Estimates, from a fitted model

# ML-estimated band gap E_g [eV]; ML-estimated total thermal conductivity [W m⁻¹ K⁻¹]; ML-estimated linear thermal expansion coefficient [10⁻⁶/K]
K2Cd3Ge2S8: 2.9 1.04 15
Bi$_2$Te$_{0.01}$Se$_{2.99}$: 0.30 1.26 14
Fe$_2$C$_2$I$_3$N$_2$O$_{11}$: 2.5 2.01 18
Ge$_{0.96}$Sn$_{0.04}$S: 1.5 1.49 13
monoclinic Er$_4$TiS$_4$O$_4$ (#12): 0.9 1.73 11
rhombohedral ZnTa$_2$P$_2$O$_{11}$ (#166): 4.4 2.98 3.6
NdCuOSe: 2.7 2.22 14
Ba$_{0.15}$Sr$_{1.85}$YCoCu$_2$O$_7$: 1.3 3.07 13
Ag$_2$ZnSn$_{0.63}$Si$_{0.37}$O$_4$: 2.3 1.24 6.3
LiSm0.05Eu0.95H3: 1.5 4.73 23
Cs$_2$Si(AsSe$_3$)$_2$: 1.8 0.54 29
tetragonal TlS$_{0.1}$Se$_{0.9}$ (#140): 0.9 0.367 19
LaFe$_2$BiSe$_6$: 0.40 0.94 14
CsRhO$_2$: 1.7 3.97 18
monoclinic Ca$_3$Cd$_3$As$_4$S$_{16}$ (#14): 2.3 1.14 14
AlTl$_2$InTe$_4$: 1.0 0.428 14
Ga1.9Cu0.15S2.85: 2.6 2.73 9
Na$_2$Si$_2$Hg$_3$O$_8$: 3.3 1.67 15
Sm$_{0.98}$Nd$_{0.001}$Ce$_{0.009}$Tb$_{0.01}$AlO$_3$: 6.4 5.6 8
O$_{0.05}$Si$_{0.95}$C: 2.9 132 2.8
SrCuB$_2$O$_5$: 2.7 3.80 11
NiS$_{1.91}$Se$_{0.09}$: 0.46 4.76 12
CoC$_2$N$_4$Cs$_2$: 3.0 1.89 22
LiFeIr$_2$O$_6$: 0.60 7.4 8
Cs$_2$Ag$_{0.1}$Na$_{0.9}$VCl$_6$: 2.5 0.77 28
rhombohedral LaCsTi$_2$O$_6$ (#167): 3.4 1.83 11
Rb$_3$NdMn$_2$Br$_4$Cl$_6$: 4.3 0.66 28
GeS$_{1.7}$Te$_{0.3}$: 2.5 2.16 11
Li$_4$AgMoClO$_7$: 3.2 1.11 23
Li$_{0.6}$Na$_{0.4}$AsSe$_2$: 1.5 0.89 26
RbZn$_2$CaIn$_2$O$_6$F: 3.4 2.89 10
Cd$_{0.72}$Be$_{0.28}$Te: 2.1 1.94 7.2